A fitted model's guesses for possibly hypothetical materials (not simulated directly):

ML-r2SCAN+rVV10 with HSE06 band edges run on Al(001) on B2O3(01−11) (trigonal boria structure) finished: ΦBn = 2.96 eV
ML-r2SCAN, quasi-harmonic to first order run on ScHf2O3 [P-3m1] finished: αV/3 at 300 K (r2SCAN) = 7.6 10⁻⁶/K
ML-HSE06, on the structure from r2SCAN+rVV10 run on TmScO2(O2) [P21/m, no. 11] finished: HSE06 electronic dielectric constant = 3.87
ML-DFT (r2SCAN) run on Y3GaO6 [P1], (031) surface finished: γ_surf = 1.20 J m⁻²
ML-r2SCAN+rVV10 with HSE06 band edges run on V(110) on ZnAl2O4(001) (spinel structure) finished: ΦBn = 1.70 eV
ML-r2SCAN with HSE06's shift run on amorphous titanium tantalum zirconium hafnium oxide (Ti0.36Ta0.29Zr0.25Hf0.1O2.145) (remark: a learned potential made the glass; this method failed a lab check) finished: predicted Eg (Tauc) = 4.32 eV
ML-DFT (r2SCAN) run on amorphous silicon lanthanum tantalum oxide (Si0.73La0.23Ta0.04O1.905) (remark: a learned potential made the glass) finished: predicted bandgap energy with band tails included = 4.43 eV
an ML model of the study of adsorption in HSE06 (starting from r2SCAN's structures) run on (001) HoPtAs surface [Pm, no. 6] finished: HSE06 adsorption energy of OH = -1.37 eV